Estimated by a model fitted to DFT

* monoclinic HfO2 in P21/c, Mn on Hf's site next to N on O's site: surrogate HSE (remark: shallow levels aren't counted) charge-state transition level (-4/-3) referenced to the VBM 5.46 eV
* romarchite (OSn), substitutional rhenium impurity at the tin site next to a substitutional silicon impurity at the tin site: surrogate HSE (remark: shallow levels aren't counted) charge-state transition level (+2/+3) referenced to the VBM 0.22 eV
* zinc-blende SiGe in F4̄3m, no. 216, (Sn_{Ge}–N_{Ge}) defect complex, ordered arrangement of the alloy atoms: ML-predicted HSE (remark: shallow levels aren't counted) charge-state transition level (0/+1) referenced to the VBM 0.37 eV
* cubic MgO in Fm3̄m, no. 225, (Fᵢ–C_{O}) defect complex: ML-predicted HSE (remark: shallow levels aren't counted) charge-state transition level (-3/-1) referenced to the VBM 4.76 eV
* HfZrO4 in Pc, Mn on Hf's site next to Ti on Zr's site, an ordered alloy: ML-predicted HSE (remark: shallow levels aren't counted) charge-state transition level (-4/-3) referenced to the VBM 4.98 eV
* alpha-Al₂O₃ in R3̄c, no. 167, (Ge_{Al}–As_{O}) defect complex: ML-estimated HSE (remark: shallow levels aren't counted) charge-state transition level (+4/+5) referenced to the VBM 0.14 eV
* monoclinic ZrO₂ in P2₁/c, no. 14, (B_{Zr}–Al_{Zr}) defect complex: ML-estimated HSE (remark: shallow levels aren't counted) charge-state transition level (+1/+2) referenced to the VBM 0.66 eV
* sinoite (Si₂N₂O), (Hᵢ–V_{O}) defect complex: estimated HSE (remark: shallow levels aren't counted) charge-state transition level (-3/-1) referenced to the VBM 6.6 eV
* β-Ga₂O₃ in C2/m, no. 12, (I_{O}–Hf_{Ga}) defect complex: surrogate HSE (remark: shallow levels aren't counted) charge-state transition level (+2/+3) referenced to the VBM 0.37 eV
* cubic Cu₂O in Pn3̄m, no. 224, (Fe_{Cu}–F_{O}) defect complex: estimated HSE (remark: shallow levels aren't counted) charge-state transition level (-1/0) referenced to the VBM 1.88 eV
* 4H-SiC in P63mc, P on C's site next to Ti on C's site: ML-estimated HSE (remark: shallow levels aren't counted) charge-state transition level (0/+1) referenced to the VBM 2.7 eV
* ZB GaAs, (Fe_{Ga}–Be_{Ga}) defect complex: estimated HSE (remark: shallow levels aren't counted) charge-state transition level (-2/-1) referenced to the VBM 0.8 eV
* diamond cubic Si in Fd3̄m, no. 227, (Siᵢ–Ag_{Si}) defect complex: ML-predicted HSE (remark: shallow levels aren't counted) charge-state transition level (-1/0) referenced to the VBM 1.04 eV
* zinc-blende ZnSe in F4̄3m, no. 216, (Ti_{Zn}–Al_{Zn}) defect complex: surrogate HSE (remark: shallow levels aren't counted) charge-state transition level (+1/+2) referenced to the VBM 1.22 eV
* c-BN, (Nb_{B}–Mn_{B}) defect complex: surrogate HSE (remark: shallow levels aren't counted) charge-state transition level (+1/+2) referenced to the VBM 1.65 eV
* wurtzite AlN, (Ga_{Al}–Ag_{Al}) defect complex: surrogate HSE (remark: shallow levels aren't counted) charge-state transition level (-2/-1) referenced to the VBM 2.28 eV